MoS$_{2}$(0001) [R3m]/Gd$_{3}$NbO$_{7}$(111) [Cmcm] interface by ML-r2SCAN+rVV10 with HSE06 band edges (remark: 4f levels left out) -> VBO (MoS$_{2}$ − Gd$_{3}$NbO$_{7}$) 0.9 eV